Machine-learning estimates, not calculations

film of yttrium sesquicarbide (100) on MgAu(100); ML-estimated r2SCAN+rVV10; work of separation (WoS) 2 J/m2
I4/mmm Y2BiO2(001) on Pm-3m NbIr3(111); ML-estimated r2SCAN+rVV10; work of separation (WoS) 3.1 J/m2
film of PdHg(101) on hafnium(0001); ML-estimated r2SCAN+rVV10; work of separation (WoS) 3.5 J/m2
film of ZrRu(110) on CaMg2Sb2(0001); ML-estimated r2SCAN+rVV10 (remark: this method failed a lab check: work of separation); work of separation (WoS) 1.7 J/m2
film of calcium sulfate (001) on lithium peroxide (0001); ML-estimated r2SCAN+rVV10; work of separation (WoS) 0.5 J/m2
film of HfMo2(111) on Sr2ZnN2(001); ML-estimated r2SCAN+rVV10 (remark: this method failed a lab check: work of separation); work of separation (WoS) 2.2 J/m2
film of TaNi3(001) on copper gallium diselenide (110); ML-estimated r2SCAN+rVV10 (remark: this method failed a lab check: work of separation); work of separation (WoS) 2.1 J/m2
C2/m Nb2Se(001) on P6/mmm VB2(10-12); ML-estimated r2SCAN+rVV10; work of separation (WoS) 2.3 J/m2
Pm-3m VRh3(111) on Pm-3m TbHg(111); ML-estimated r2SCAN+rVV10; work of separation (WoS) 3.4 J/m2
R-3 SbI3(0001) on P42/mnm GeO2(110); ML-estimated r2SCAN+rVV10; work of separation (WoS) 0.3 J/m2
film of YGe(001) on antimony(0001); ML-estimated r2SCAN+rVV10; work of separation (WoS) 0.8 J/m2
film of rubidium oxide (111) on tetraindium triselenide (010); ML-estimated r2SCAN+rVV10; work of separation (WoS) 0.3 J/m2
film of hafnium ditelluride (0001) on potassium hexachloroplatinate (111); ML-estimated r2SCAN+rVV10 (remark: this method failed a lab check: work of separation); work of separation (WoS) 0.3 J/m2
film of Nb5N6(10-10) on LiTl(100); ML-estimated r2SCAN+rVV10; work of separation (WoS) 2.4 J/m2
film of Pd4Se(110) on potassium fluoride (100); ML-estimated r2SCAN+rVV10 (remark: this method failed a lab check: work of separation); work of separation (WoS) 0.5 J/m2
lithium(110) on top of lanthanum oxyorthosilicate (−101); ML-estimated r2SCAN+rVV10 (remark: this method failed a lab check: a work of adhesion's change between two substrates); interfacial cleavage energy 0.9 J/m2
film of dysprosium(10-10) on FeAl6(001); ML-estimated r2SCAN+rVV10; work of separation (WoS) 2.9 J/m2
film of silver aluminum sulfide (101) on rhodium(III) sulfide (001); ML-estimated r2SCAN+rVV10; work of separation (WoS) 0.9 J/m2
film of yttrium platinum antimonide (110) on cubic lanthanum aluminate (110); ML-estimated r2SCAN+rVV10; work of separation (WoS) 1.5 J/m2
film of TaMoN(001) on Hf5Te4(110); ML-estimated r2SCAN+rVV10; work of separation (WoS) 1.2 J/m2
film of erbium arsenide (100) on tungsten monoboride (001); ML-estimated r2SCAN+rVV10; work of separation (WoS) 2 J/m2
Fm-3m Au(100) on P63/mmc AuSn(10-11); ML-estimated r2SCAN+rVV10; work of separation (WoS) 2 J/m2
film of LuIr2(100) on BaMg2P2(0001); ML-estimated r2SCAN+rVV10 (remark: this method failed a lab check: work of separation); work of separation (WoS) 2.3 J/m2
F-43m BP(110) on Fm-3m PbSe(100); ML-estimated r2SCAN+rVV10; work of separation (WoS) 0.5 J/m2